{"formula": "Mn2Sm2O7", "sg": "Fd-3m", "xc": "ML-r2SCAN, quasi-harmonic to first order", "direction-averaged linear expansion coefficient αL(300 K) computed with the r2SCAN functional [ppm/K]": 8.1}
{"formula": "Na3Sm3H10C10O10", "sg": "I41/amd", "xc": "ML-r2SCAN+rVV10", "formation energy per atom [eV per atom]": -1.30}
{"formula": "amorphous Al2O3/Al3Ru interface, with 2 O/nm² at the interface", "xc": "ML-r²SCAN", "remark": "a learned potential made the glass", "unrelaxed work of separation [J/m²]": 2.35}
{"formula": "C4H6S4", "sg": "P21/c", "case": "Ir_C center", "xc": "ML-r2SCAN+rVV10 with HSE06 band edges", "remark": "further charges may be stable", "(0/-1) acceptor level above the valence band [eV]": 2.17}
{"formula": "OsC", "sg": "Fm-3m", "xc": "ML-DFT-LDA", "bulk elastic modulus [GPa]": 367}
{"formula": "WIr on ZnO(0001)", "xc": "ML-r²SCAN", "areal energy density of the interface [J/m²]": 1.97}
{"formula": "AlRhO3", "sg": "R-3c", "xc": "ML-r2SCAN+U", "shear modulus of elasticity [GPa]": 133}
{"formula": "In2RbFrTeSe(4-3-11) surface", "sg": "R3", "case": "from the bulk band edges", "xc": "ML-r²SCAN", "VBM depth below vacuum [eV]": 3.49}
{"formula": "film of Pmc21 InGaN2(100) [wurtzite (11-20)] on F-43m AlSb(110)", "xc": "ML-r2SCAN+rVV10 with HSE06 band edges", "valence band offset ΔEv (positive if lower in AlSb) [eV]": -1.06}
{"formula": "C8H8N8O7", "sg": "P-1", "xc": "ML-r2SCAN+rVV10", "electron effective mass m* [m_e]": 9.5}
{"formula": "KTaxNb1−xO3 (x = 0.25)/LaGaxIn1−xO3 (x = 0.5) grown on BaSnO3(001)", "xc": "an ML model of a dielectric-dependent hybrid + SOC", "remark": "this method failed a lab check", "conduction band offset ΔEc (positive if lower in KTa0.25Nb0.75O3) [eV]": 1.90}
{"formula": "Ru3As2", "sg": "Ibam", "xc": "ML-HSE", "predicted bandgap energy [eV]": 0.00}
{"formula": "Al2LiO4H", "sg": "P-6m2", "xc": "ML-r²SCAN", "bulk elastic modulus [GPa]": 154}
{"formula": "InGa7P8", "sg": "F-43m", "case": "V_P[0] center, P-rich growth conditions", "xc": "ML-r²SCAN", "defect formation energy [eV]": 3.57}
{"formula": "CaPd(GaO3)2", "sg": "R-3", "xc": "ML-HSE", "electronic dielectric constant": 4.31}
{"formula": "Hf–Sc–Al–O–N glass (22.7 at.% Hf, 11.3 at.% Sc, 3.8 at.% Al, 50.4 at.% O and 11.8 at.% N)", "xc": "ML-r2SCAN+rVV10", "remark": "a learned potential made the glass", "Young's modulus E [GPa]": 152}
{"formula": "ScNi5P2", "sg": "Immm", "xc": "ML-HSE", "predicted bandgap energy [eV]": 0.00}
{"formula": "Ta5As4/Ge(110) contact", "xc": "ML-r²SCAN", "areal energy density of the interface [J/m²]": 1.10}
{"formula": "Sn2CsGe3", "sg": "C2/m", "xc": "ML-r²SCAN", "shear modulus of elasticity [GPa]": 24.6}
{"formula": "NaNbO3/SrZrxSn1−xO3 (x = 0.5) grown on YAl0.5Lu0.5O3(001)", "xc": "an ML model of a dielectric-dependent hybrid + SOC", "remark": "this method failed a lab check", "valence band offset ΔEv (positive if lower in SrZr0.5Sn0.5O3) [eV]": 0.60}
{"formula": "Ti15PbSr8Ca8O48", "sg": "Imm2", "xc": "ML-r2SCANh", "predicted bandgap energy [eV]": 3.26}
{"formula": "CaBa5O6", "sg": "C2/m", "case": "O vacancy hopping, ion charge: -2, path: the easiest", "xc": "ML-r2SCAN on a learned potential's paths", "migration barrier [eV]": 0.79}
{"formula": "ErHf3Ta4Ir6", "sg": "R-3m", "xc": "ML-r²SCAN", "ωp [eV]": 3.24}
{"formula": "NiAl(110)–monolayer SnSe2 interface", "xc": "ML-r2SCAN+rVV10 with HSE06 band edges", "remark": "this method failed a lab check", "n-SBH [eV]": 0.36}